Surrogate-model predictions for materials that may not exist.

an ML model of the study of a defect (r²SCAN, against HSE06's band edges) gives an interstitial oxygen atom (O_{i}) in Ag3S4Sb [Pmn21] (remark: further charges may be stable) an energy of formation of the defect with the Fermi energy at the gap centre, in the growth limit that favours it of 1.55 eV.